Predictions of a model fitted to DFT for materials that may not exist (not simulated directly):

crystal, symmetry, system, method, electron work function [eV]
ZrHSn, F222, (103) surface, ML-r²SCAN, 4.1